Output of a DFT surrogate for real and hypothetical materials

With ML-r²SCAN+rVV10, we obtain for the 1T-TaS2–ML BiOCl interface an ideal work of separation (unrelaxed) of 0.23 J/m². With ML-HSE06, we obtain for BaMg2Bi6O12 (P-6) a predicted E_g of 2.96 eV. Calculations on Bi6Mg2SrO (Fm-3m) with ML-r²SCAN yield a modulus of rigidity (G) of 12.1 GPa. With ML-r²SCAN, we obtain for BaNb2O6 (Pbcn, orthorhombic) (remark: without LO-TO splitting) a top zone-centre optical mode of 868 cm⁻¹. With an ML model of the study of a defect (r²SCAN, against HSE06's band edges), we obtain for a vanadium substitutional on Ga in GaGeO3 (P-31m, trigonal) (remark: further charges may be stable) a defect formation energy at mid-gap under the most favorable growth conditions of 0.40 eV. With ML-r²SCAN+rVV10 with HSE06 band edges, we obtain for Ni3B(010) (Pnma) on SiGe(110) (F-43m) (remark: this method failed a lab check) an electron injection barrier of 0.78 eV. With ML-HSE06, we obtain for a Si substitutional on Ga in Y3GaO6 (P-1, triclinic) (remark: further charges may be stable) a trap level E_t − E_v (+/0) of 4.90 eV. Calculations on the Cu(Tc) alloy at 550 K with ML-r²SCAN yield a grain boundary segregation free energy of -0.30 eV.